ML-r²SCAN with HSE06 band edges gives a V<sub>2</sub>AlC/Ge (111) Schottky junction (remark: this method failed a lab check) an electron barrier of 0.56 eV.

ML-r²SCAN with hybrid band edges gives the GaN/a-Y<sub>0.8</sub>Si<sub>0.2</sub>O<sub>1.6</sub> interface (remark: a learned potential made the glass; this method failed a lab check) an electron barrier of 1.99 eV.

ML-r²SCAN with HSE06 band edges gives C replacing As in MgGa<sub>2</sub>SiAs<sub>4</sub> (I-42m, No. 121) (remark: further charges may be stable) a transition level above valence band (0/-1) of 0.02 eV.

ML-r²SCAN with HSE06's shift gives a-SnGeSbTe (atomic ratio Sn:Ge:Sb:Te = 9:65:9:17) (remark: a learned potential made the glass; this method failed a lab check) a predicted Tauc gap of 0.27 eV.

an ML model of a dielectric-dependent hybrid + spin-orbit coupling gives PbHf0.75Ti0.25O3/PbZrO3 on PbZr0.5Sn0.5O3(001) (remark: this method failed a lab check) an electron barrier from the first layer into the second of 0.25 eV.

an ML model of a dielectric-dependent hybrid + spin-orbit coupling gives the SrZr<sub>x</sub>Ti<sub>1−x</sub>O<sub>3</sub> (x = 0.5)/CaTiO<sub>3</sub> heterojunction, pseudomorphic on Ba<sub>0.5</sub>Sr<sub>0.5</sub>TiO<sub>3</sub>(001) (remark: this method failed a lab check) an electron barrier from the first layer into the second of -0.58 eV.

ML-r²SCAN+rVV10 gives cubic PbSe (111) on a tetragonal BaTiO<sub>3</sub> (100) substrate (remark: this method failed a lab check) a work of separation of 0.51 J/m².

ML-r²SCAN+rVV10 with HSE06 band edges gives Pnma NiSi(001) on I-4 Cu2ZnSnSe4(100) (remark: this method failed a lab check) an electron barrier of 0.21 eV.

ML-r²SCAN gives LiHoS2 (R-3m) a shear modulus of 32.3 GPa.

ML-r²SCAN with hybrid band edges predicts that the 4H-SiC/a-La<sub>0.9</sub>Ga<sub>0.1</sub>O<sub>1.5</sub> interface (remark: a learned potential made the glass; this method failed a lab check) has an electron barrier of 0.17 eV.

ML-r²SCAN+rVV10 gives Cd (0001) on ZrO<sub>2</sub> (001) (baddeleyite structure) (remark: this method failed a lab check) a work of separation of 0.56 J/m².

ML-r²SCAN+rVV10 predicts that Pb<sub>3</sub>P<sub>4</sub>O<sub>13</sub> (P-1, No. 2) has an electron effective mass of 1.17 electron masses.

ML-r²SCAN+rVV10 predicts that NaCu<sub>3</sub>S<sub>2</sub> (I-42d, No. 122) has an electron effective mass of 0.33 electron masses.

ML-HSE06 + spin-orbit coupling predicts that the Al<sub>0.875</sub>Ga<sub>0.125</sub>As<sub>0.75</sub>Sb<sub>0.25</sub>/Al<sub>x</sub>Ga<sub>1−x</sub>As (x = 0.5625) heterojunction, pseudomorphic on InP(001) (remark: this method failed a lab check) has a hole barrier from the first layer into the second of 0.03 eV.

ML-r²SCAN+rVV10 predicts that Cu (111) on LaScO<sub>3</sub> (100) (orthorhombic perovskite structure) (remark: this method failed a lab check) has a work of separation of 1.18 J/m².

ML-r²SCAN+rVV10 predicts that CdC<sub>10</sub>Si<sub>2</sub>H<sub>8</sub>Cl<sub>2</sub> (Cmmm, No. 65) has an electron effective mass of 0.72 electron masses.